Estimates, from a fitted model

Columns: ML-estimated lattice constant a [Å]; ML-estimated enthalpy of formation [eV/atom]; ML-estimated thermal conductivity [W/(m K)]; ML-estimated polycrystalline bulk modulus [GPa]; ML-estimated Debye characteristic temperature [K]
Ti3Pt0.57Au0.43 (space group Pm-3n): 5.24, -0.55, 13.0, 160, 347
Ti2S2P (space group R-3m): 3.40, -1.4, 10.1, 53, 366
C21H21BrSn (space group R3): 11.1, 0.08, 2.36, 8, 248
Cs2GdAgCl6 (space group Fm-3m): 10.7, -2.2, 0.52, 26, 165
Co0.34Ni2.66Sn2S2 (space group R-3m): 6.06, -0.42, 12.6, 100, 293
Cs5Si5Pb (space group P-6m2): 10.3, -0.18, 0.58, 15, 143
SmFe9.43Mo2.57 (space group I4/mmm): 8.3, -0.01, 7.2, 160, 375
Rb3ErF6 (space group Fm-3m): 8.8, -3.5, 1.49, 32, 228
Sr2MgCu2(AlO4)2 (space group I4/mmm): 4.93, -2.7, 3.40, 120, 510
Ba5Sm8Cu4O21 (space group I4/m): 7.9, -3.0, 2.02, 130, 372
Fe2Si2Zr (space group I4/mmm): 3.90, -0.64, 10.3, 170, 511
TbCoS (space group F-43m): 5.14, -1.3, 4.34, 110, 318
Gd12InCu6 (space group Im-3): 9.7, -0.26, 5.1, 49, 197
Zr2Ta3Fe (space group Fd-3m): 7.6, -0.12, 9.8, 170, 263
SrSiAu (space group P2_13): 5.78, -0.64, 10.0, 72, 239
Mn0.86Fe0.14NiGe (space group P6_3/mmc): 4.45, -0.30, 7.7, 120, 368
CoNiSe2 (space group Fm-3m): 4.88, -0.36, 9.4, 90, 276
CaSn4Ir2 (space group P4/ncc): 9.2, -0.50, 8.7, 100, 231
La0.76Ba0.24TeO3 (space group R-3c): 8.5, -2.4, 1.27, 62, 282
TiRuSc (space group P-62m): 5.49, -0.51, 18.8, 130, 340
Dy1.59La0.41Zr2O7 (space group Fd-3m): 10.5, -3.8, 1.58, 170, 514
Cd0.8Hg0.2S (space group F-43m): 4.98, -0.66, 2.41, 59, 198
Ca4OF6 (space group P6_3mc): 7.1, -4.1, 3.46, 90, 498
CaCl3 (space group Pm-3m): 5.77, -2.1, 2.40, 21, 214
Ga2Hg5S8 (space group F-43m): 7.5, -0.45, 0.91, 51, 178
Ca0.2Ba0.8F2 (space group Fm-3m): 6.8, -4.2, 2.72, 62, 306
Dy2Al6Si4O (space group R-3m): 4.16, -0.64, 20.0, 90, 409
LaFe1.92Ni0.08Si2 (space group I4/mmm): 3.97, -0.56, 7.3, 110, 420
CaBiSO (space group P4/nmm): 3.99, -1.8, 6.9, 55, 220
Ru0.947Co0.053 (space group P6_3/mmc): 3.21, 0.03, 70, 310, 533
Nb2AsIr0.6Mo0.4 (space group P6_3/mmc): 6.6, -0.58, 7.8, 220, 331
KMg2C2O6F (space group P6_3/mmc): 5.42, -2.4, 2.29, 72, 529